Estimates, from a fitted model

# ML-estimated volume per atom [Å³]; ML-estimated polycrystalline bulk modulus [GPa]; ML-estimated Debye θ [kelvins]; ML-estimated formation enthalpy [eV/atom]
K₀.₂Li₀.₈GaO₂, 11.64 80 501 -2.31
K₂₃Ge₇.₆₅Si₁.₃₅Ru₁₂ (#121), 33.5 18 159 -0.09
BaCr₂F₈, 13.28 42 329 -3.33
AgRb2Se3Br, 32.0 18 149 -0.94
Sr3Al2TeO9, 11.49 170 591 -2.93
CaNiF₄, 12.37 90 457 -3.20
Ca₃Ga₂Sb₂, 27.1 45 265 -0.78
CaGeTe₃, 31.9 29 171 -0.74
YRhO₃, 11.33 200 472 -2.50
BaCuPF, 19.07 69 295 -1.94
KCrH₅NCl₂O₂, 13.23 23 306 -1.23
CaSmCuBrO3, 15.45 77 326 -2.61
Ag₃CoO₃, 13.03 100 214 -0.58
Li₃PdBr₃F₂₂, 13.54 16 239 -1.50
Nd₅Bi₁₁O₂₄ (#1), 16.49 68 260 -2.02
HfSnTe4, 30.8 28 164 -0.60
Rb₃HoMo₂PbO₁₁, 17.58 47 254 -2.24
S₂SeSm₂, 25.2 69 268 -2.38
Ba₃Y₂Ge₃O₁₂, 15.50 100 396 -2.98
Er₄BC₂Br₃, 20.5 54 231 -1.36
Nd₄Ti(TeO)₄, 22.7 55 233 -2.63
F₂Na₂O₅P₂ (#15), 13.18 32 390 -2.64
Br4EuTl, 34.3 17 114 -1.63
Cr₀.₀₅SrMn₁.₉₅BiO₆, 11.99 130 403 -2.11